Estimates, from a fitted model

For each compound: ML-estimated room-temperature resistivity [μΩ cm]; ML-estimated bulk modulus K [GPa]
Tm2(Zn2Ge)3, 68 85
Ca3Rh4Ge13, 140 95